These calculated values have been blurred a little, so none is exact.

Turning to a film of rutile RuO2(101) on γ-Bi2MoO6(110) (remark: this method failed a lab check: a barrier's change between two metals on one substrate), the approximate r2SCAN+rVV10 with HSE06 band edges E_c − E_F at the interface amounts to about 0.85 eV.
The approximate r2SCAN+rVV10 with HSE06 band edges result for the E_c − E_F at the interface of a Zn(0001) contact to 1L PtS2 (remark: this method failed a lab check: a barrier's change between two contacts, against spectra) is about 0.2 eV.
Approximate r2SCAN with hybrid band edges | a SiGe channel with a HfxZr1−xO2 (x = 0.6) dielectric (remark: a learned potential made the glass; this method failed its lab check) | E_c(insulator) - E_c(semiconductor) | 1.9 eV
Question: For a film of marcasite-type CuSe2(010) on cubic YN(100) (remark: this method failed a lab check: a barrier's change between two metals on one substrate), what is the E_c − E_F at the interface in approximate r2SCAN+rVV10 with HSE06 band edges? Answer: 1.0 eV.
The E_c − E_F at the interface that approximate r2SCAN+rVV10 with HSE06 band edges assigns to a film of orthorhombic Nb2B3(010) on orthorhombic AlGaN2(010) [wurtzite (10-10)] (remark: this method failed a lab check: a barrier's change between two metals on one substrate) is 1.21 eV.
Result for the interface between Zr3Si2 and Si(111) (remark: this method failed its lab check), approximate r2SCAN with HSE06 band edges level, E_c − E_F at the interface: 0.95 eV.
Modelling TiAl(101) on BaO(110) (rock salt structure) with approximate r2SCAN+rVV10 with HSE06 band edges, one finds that the E_c − E_F at the interface is -0.2 eV.
The E_c − E_F at the interface that approximate r2SCAN+rVV10 with HSE06 band edges assigns to Pm-3m ScPt(110) on P212121 As2O5(101) (remark: this method failed a lab check: a barrier's change between two metals on one substrate) is 0.2 eV.
Going by approximate r2SCAN with hybrid band edges, the E_c(insulator) - E_c(semiconductor) for amorphous Nb0.6Ba0.4O1.38N0.35 on InGaSb2 (remark: a learned potential made the glass; this method failed its lab check) should be about 2.09 eV.
For reference, the approximate r2SCAN+rVV10 with HSE06 band edges E_c − E_F at the interface for a film of tetragonal CuAu(110) on SiO2(101) [P41212] (remark: this method failed a lab check: a barrier's change between two metals on one substrate) is 3.44 eV.
Method: approximate r2SCAN with HSE06 band edges; property: E_c − E_F at the interface; structure: the interface between HfOs and GaAs(100) (remark: this method failed its lab check); value: 0.96 eV.
The table lists the approximate r2SCAN with HSE06 band edges E_c − E_F at the interface for the interface between YSn3 and diamond(111) (remark: this method failed its lab check) as 3.93 eV.
